Properties predicted by machine learning for materials that may not exist (not first-principles results):

Calculations on a-(Sn0.92Si0.08)O2 with ML-r²SCAN+rVV10 (remark: a learned potential made the glass) yield a volumetric mass density of 6.2 g/cm^3.
Calculations on a film of orthorhombic In4Te3(010) on hexagonal Al4SiC4(10-10) with ML-r²SCAN+rVV10 with HSE06 band edges yield a valence band lineup (In4Te3 measured from Al4SiC4) of 1.0 eV.
With ML-r2SCAN, we obtain for ordered Ba1.5Sr0.5LaBiO6 (space group P-1, #2) an optical dielectric constant calculated with r2SCAN of 4.4.
With ML-r²SCAN on a learned potential's paths, we obtain for Va_Cs migration in Cs6UO6 (space group R-3, #148) (ion charge: 2, path: the easiest) a diffusion energy barrier of 0.5 eV.
Calculations on Ca5Zr3Sn2Ge5O25 (space group P2, #3) with ML-r2SCAN yield a predicted energy band gap of 4.2 eV.
With ML-RPBE, we obtain for the (10-1) surface of Ca3ScAlSb4 (space group C2) an E_ad of O using RPBE of -0.7 eV.
Calculations on a hexagonal VB2(10-12) contact to tetragonal ZnF2(100) with ML-r²SCAN+rVV10 with HSE06 band edges (remark: this method failed a lab check) yield an n-type barrier height of 1.3 eV.
With ML-r²SCAN with HSE06's shift, we obtain for a-Hf17.7La13.3B9.2O41.3N18.5 (remark: a learned potential made the glass; this method failed a lab check) a predicted Tauc gap energy E_T of 3.8 eV.